Estimated by a model fitted to DFT

monoclinic HfO2 [P21/c], Nb on Hf's site next to interstitial Mn by ML-estimated HSE06 → binding energy Eb (positive means attraction) for (Nb_Hf–Mn_i)× from Nb_Hf× + Mn_i× 0.45 eV
wurtzite aluminium nitride [P6_3mc], complex formed by H in an interstitial position and a Mn-for-Al substitution by surrogate HSE06 → binding energy Eb (positive means attraction) for (Mn_Al–H_i)• from Mn_Al× + H_i• 0.54 eV
4H-carborundum [P6_3mc], complex formed by a Cl-for-C substitution and a Cl-for-C substitution by ML-predicted HSE06 → binding energy Eb (positive means attraction) for (Cl_C–Cl_C)• from Cl_C× + Cl_C• 1.04 eV
wurtzite gallium mononitride, complex formed by Cu in an interstitial position and a S-for-N substitution by ML-HSE06 → binding energy Eb (positive means attraction) for p-type limit, EF = Ev -1 eV
beta-Ga2O3 [C2/m], As on O's site next to Y on Ga's site by ML-estimated HSE06 → binding energy Eb (positive means attraction) for (As_O–Y_Ga)• from As_O• + Y_Ga× -0.05 eV
low quartz (silicon(IV) oxide), complex formed by K in an interstitial position and a Li-for-Si substitution by ML-predicted HSE06 → binding energy Eb (positive means attraction) for (Li_Si–K_i)× from Li_Si′ + K_i• 2.78 eV